Rough figures, taken from calculations and perturbed at random

C on O moving with a neighbouring V_O [0] in ZnO (wurtzite) was studied in approximate HSE06, where its energy barrier for diffusion (excluding formation) (in all three dimensions) equals 1.96 eV.
A F interstitial beside Ga replacing a Zr atom in monoclinic ZrO2 (space group P21/c) was studied in approximate HSE06 (remark: the host may rearrange around F_i(0); F_i can rearrange into a lower defect), where its binding energy (positive if they attract) (Ga_Zr(0) + F_i(0) → Ga_Zr–F_i(0)) equals 2.16 eV.
Si on interstitial sites in the +4 charge state in GeO2 (space group P42/mnm) (rutile) was studied in approximate r2SCAN, where its migration barrier (along [0 0 1]) equals 1.12 eV.
Within approximate HSE06, carbon on the oxygen site next to germanium replacing a silicon atom in quartz (SiO2) (space group P3221) (remark: C_O–Ge_Si(+3) can rearrange into a lower defect; C_O–Ge_Si(+3) has rearranged away from the named sites; C_O–Ge_Si(+3) may not be converged; C_O–Ge_Si can rearrange into a lower defect; the host may rearrange around C_O–Ge_Si(+3)) is found to have an equilibrium binding energy at the valence band's top of 2.63 eV.
Within approximate HSE06, Co_i with charge +3 in anatase TiO2 (unpaired electrons: 2) is found to have a long-range migration barrier (in all three dimensions) of 1.3 eV.
Within approximate HSE06, a complex of Ca in place of one Y atom and a vacant Y site in cubic Y2O3 (remark: Ca_Y–v_Y(+2) can rearrange into a lower defect; the host may rearrange around Ca_Y–v_Y(+2); the host may rearrange around v_Y(+2); a lower state of v_Y(+2) may be missing) is found to have a stabilization energy of the pair in Ca_Y(0) + v_Y(+2) → Ca_Y–v_Y(+2) of 0.43 eV.
Ta on Hf's site next to interstitial N in monoclinic HfO2 (space group P21/c) was studied in approximate HSE06 (remark: Ta_Hf–N_i can rearrange into a lower defect; N_i(-3) can rearrange into a lower defect; the host may rearrange around N_i(-3); N_i can rearrange into a lower defect), where its binding energy of the pair in charge state -4 equals -0.16 eV.
Within approximate HSE06, N replacing an O atom beside C replacing a N atom in orthorhombic Si2N2O is found to have a binding energy (positive if they attract) (C_N(+1) + N_O(+1) → C_N–N_O(+2)) of 0.46 eV.
The V_C-V_Si complex in 3C-SiC was studied in approximate HSE06 (remark: v_Si can rearrange into a lower defect), where its energy lowering upon pairing, v_C(0) + v_Si(-1) → v_C–v_Si(-1) equals 3.48 eV.
The interstitial Li atom in the +1 charge state in InGaAs2 (ordered zinc-blende) was studied in approximate r2SCAN, where its kinetic barrier to long-range diffusion (within the (0 0 1) plane) equals 0.87 eV.
Se(Si) diffusing via V(Si) in the +1 charge state in Si (space group Fd-3m) (diamond-cubic, unpaired electrons: 1) was studied in approximate HSE06 (remark: The lowest form's or the saddle's largest moves, in the smaller cell and then in HSE06, add up to over 0.8 Å, so HSE06's value is less sure), where its migration enthalpy (in all three dimensions) equals 2.37 eV.
Within approximate HSE06, migration of interstitial Sb in GaN (space group P63mc) (wurtzite, charge -1) (remark: In r2SCAN a form with the displaced host atom further from the guest, or the host further rearranged, lies up to 0.3 eV below the lowest compact form) is found to have a rate-limiting migration barrier (within the (0 0 1) plane) of 2.31 eV.
One Si atom in place of a host N atom as a nearest neighbour of the C_N substitutional defect in β-Si3N4 was studied in approximate HSE06 (remark: the host may rearrange around C_N–Si_N(+2)), where its +2/0 thermodynamic level (from VBM) equals 0.79 eV.
Within approximate HSE06, the C-on-B substitution directly beside C at a site normally held by B in bulk hexagonal BN is found to have a binding energy when E_F lies at the valence band's top of -1.75 eV.
Within approximate HSE06, Al on Si's site next to Ti on Hf's site in HfSiO4 (space group I41/amd) is found to have a transition level above valence band (+1/0) of 0.41 eV.
Within approximate HSE06, a nearest-neighbor pair of a missing O atom and Zr on the Sc site in cubic Sc2O3 is found to have a ε(+1/0) − E_V of 5.06 eV.
Substitutional Mg on the Al site in the first coordination shell of Mg substituting for Al in θ-Al2O3 (space group C2/m) was studied in approximate HSE06, where its transition level above valence band (-1/-2) equals 1.18 eV.
Interstitial H paired with interstitial F at nearest-neighbour distance in InGaZnO4 (space group P2/m) (an ordered alloy) was studied in approximate HSE06 (remark: F_i–H_i(+2) is lower with its parts further apart; the host may rearrange around F_i–H_i(+2)), where its ε(+2/+1) above the valence band maximum equals -0.21 eV.
Na on Ca's site next to a vacancy of F in CaF2 (space group Fm-3m) was studied in approximate HSE06, where its transition level above valence band (-1/-2) equals 8.9 eV.
Zn on Al's site next to a vacancy of Al in wurtzite AlN (space group P63mc) was studied in approximate HSE06 (remark: Zn_Al–v_Al can rearrange into a lower defect; v_Al can rearrange into a lower defect), where its fixed-charge binding energy for Zn_Al(-1) + v_Al(0) → Zn_Al–v_Al(-1) equals -0.05 eV.
The H_i-O_i complex in hexagonal La2O3 was studied in approximate HSE06 (remark: the host may rearrange around H_i–O_i(-3); H_i–O_i(-3) may not be converged), where its transition level for -1/-3 relative to the VBM equals 3.46 eV.
The nearest-neighbour pair of the Sn-on-Ge substitution and one O atom in an interstitial position in zinc-blende SiGe (an ordered alloy) was studied in approximate HSE06 (remark: Sn_Ge–O_i(0) can rearrange into a lower defect; Sn_Ge(0) can rearrange into a lower defect), where its binding energy with the Fermi level at the conduction band's bottom equals -0.04 eV.
The 1NN complex of Y at a site normally held by Zr with a single O vacancy in HfZrO4 (space group Pc) (an ordered alloy) was studied in approximate HSE06, where its pair binding energy at total charge 0 equals 0.79 eV.
Diffusing Br interstitials [-1] in C (diamond-cubic) was studied in approximate r2SCAN (remark: r2SCAN's barrier changed by +0.36 eV from the smaller supercell to the larger, so it may not be converged in the cell's size), where its hopping barrier for long-range diffusion (in all three dimensions) equals 5.34 eV.